Estimates from a network trained on simulations

[an ML model of the study of adsorption in HSE06 (starting from r2SCAN+rVV10's structures)] (102)-oriented AgMn2AlTe4 surface (I-42m, tetragonal): HSE06-calculated sulfur adsorption energy ΔE_S = 0.18 eV
[ML-BEEF-vdW, on RPBE's structures] (010)-oriented Sc2Sn3 surface (Fdd2, orthorhombic): adsorption energy ΔE_H calculated with the BEEF-vdW functional = -0.09 eV
[ML-RPBE] (0001)-oriented Mg12Zn7Cr2 surface (P3, trigonal): adsorption energy of atomic hydrogen at the GGA-RPBE level = -0.02 eV
[an ML model of the study of adsorption in HSE06 (starting from r2SCAN's structures)] (10-11)-oriented Yb5Si3 surface (P63/mcm, hexagonal): ΔE_ads(CO) at the HSE06 level = -1.74 eV